# Machine-learning estimates for possibly hypothetical materials

We ran ML-DFT-r2SCAN on Sc3In2FeCo6Si6Ni6 (space group P-6m2) and found that its bulk modulus is 160 GPa.

We ran ML-DFT-r2SCAN on amorphous SiO2/HfO2 with an oxide layer of 50% Sn and 50% Te (remark: a learned potential made the glass; this method failed a lab check; the HfO2 is largely crystalline) and found that its threshold shift is -0.415 V.

When the Ru(0001)/InSe monolayer junction is calculated with ML-r²SCAN+rVV10 with HSE06 band edges (remark: this method failed a lab check), the electron barrier is 0.46 eV.

When Pm-3m SrMnO3(100) on P61 In2Se3(10-10) is calculated with ML-r²SCAN+rVV10 with HSE06 band edges, the valence offset (film less substrate) is -1.09 eV.

When a neutral Ga vacancy in Zr2GaN (space group C2/c) (Ga-rich) is calculated with ML-DFT-r2SCAN, the formation energy is 2.63 eV.

When the Mn-Cu-Au compound MnCu2Au2 (space group C2/m) is calculated with ML-DFT-r2SCAN, the plasma frequency is 6.24 eV.

We ran ML-DFT-r2SCAN on the interface between largely disordered BaNb and a-Al2O3, interfacial oxygen 2 nm⁻² (remark: a learned potential made the glass; this method failed a lab check) and found that its effective work function is 2.97 eV.

We ran ML-DFT-HSE06 on melt-quenched amorphous silicon-antimony-tellurium (21 at.% Si, 47 at.% Sb and 32 at.% Te) (remark: a learned potential made the glass) and found that its estimated gap without tail states is 1.29 eV.

When a (010)-oriented surface of lanthanum yttrium nitride (La5YN4) (space group C2/m) is calculated with ML-DFT-r2SCAN, the work function is 2.41 eV.

When the Ga–Zn antisite pair in zinc gallium sulfide (ZnGa2S4) (space group Fd-3m) (charge: 0) is calculated with ML-DFT-r2SCAN, the energy to exchange two nearby atoms is 0.47 eV.

We ran ML-DFT-HSE06 on potassium strontium cadmium selenide (K2SrCd2Se4) (space group P1) and found that its estimated band gap is 2.41 eV.

When the (001) surface of Ca2ZnWO6 (space group P21/c) is calculated with ML-r²SCAN+rVV10, the surface energy is 1.39 J/m².

When the Li-Zn-Pd-Au compound Li9Zn4Pd4Au5 (space group Pmm2) is calculated with ML-DFT-r2SCAN, the plasma frequency is 5.61 eV.

When the (112) surface of IrAl3 (space group Cmcm) is calculated with ML-DFT-r2SCAN, the work function is 4.40 eV.

We ran ML-DFT-r2SCAN on lithium silver titanium selenide (LiAg3TiSe4) (space group P-43m) and found that its electronic permittivity by r2SCAN is 5.51.

We ran ML-r²SCAN+U on ZnCr6CuSi3Bi3O26 (space group I-4m2) and found that its mean electron effective mass is 6.2 electron masses.

We ran ML-r²SCAN+rVV10 with HSE06 band edges on an orthorhombic Sb2Se3(101)/monoclinic ScNbO4(010) stack and found that its valence offset (film less substrate) is 2.28 eV.

When MgRh on Si(111), with segregated O is calculated with ML-r²SCAN with HSE06 band edges (remark: this method failed a lab check), the electron barrier is 0.63 eV.

When ZnS(001) covered by ZrRuSi is calculated with ML-r²SCAN with HSE06 band edges (remark: this method failed a lab check), the electron barrier is 1.10 eV.

When tetragonal NdOBr(001) on top of Nb3N5(001) [Cmcm] is calculated with ML-r²SCAN+rVV10 (remark: this method failed a lab check), the work of separation is 0.42 J/m².

When TaRh3 on Si(001), with segregated Mg is calculated with ML-DFT-r2SCAN, the interface energy is -0.47 J/m².

When melt-quenched amorphous germanium-sulfur (13 at.% Ge and 87 at.% S) is calculated with an ML model of a learned potential, the density is 2.15 g/cm³.

When P4/mmm Ba2Nb5O9(001) on F-43m SiC(100) is calculated with ML-r²SCAN+rVV10 with HSE06 band edges (remark: this method failed a lab check), the electron barrier is 0.80 eV.

When Ag16GaB15Te32(102) surface (space group I-4) is calculated with ML-DFT-r2SCAN, the surface energy is 0.23 J/m².

When Wadsley–Roth Nb9O21(PO4) (space group I-4) is calculated with ML-DFT-r2SCAN, the hole mass is 4.9 m_e.

When Sr2Ti2Cl5F5 (space group P21/c) is calculated with ML-r²SCAN+U (remark: without LO-TO splitting), the highest zone-center phonon frequency is 545 cm⁻¹.

When BL CuGeH2O2 is calculated with ML-r²SCAN+rVV10 (remark: this method failed a lab check), the work of separation is 0.345 J/m².

We ran ML-DFT-r2SCAN on yttrium aluminum antimonide (Y4Al3Sb) (space group R-3m) and found that its formation energy is -0.59 eV per atom.

We ran ML-DFT-r2SCAN on melt-quenched amorphous copper-magnesium-nitrogen (84 at.% Cu, 3 at.% Mg and 13 at.% N) (remark: a learned potential made the glass) and found that its formation energy is 0.20 eV/atom.

When K2MgSbI (space group P4/nmm) is calculated with ML-r²SCAN+rVV10, the shear modulus is 11.6 GPa.

When the Mg-W-Ni compound MgW7Ni24 (space group Pm-3m) is calculated with ML-DFT-r2SCAN, the bulk modulus is 254 GPa.

When the H interstitial in beryllium tungsten nitride (BeWN2) (space group P6_3mc) is calculated with an ML model of the study of a defect (r²SCAN, against HSE06's band edges) (remark: further charges may be stable), the defect's formation energy in mid-gap, under the growth that favours it is 3.10 eV.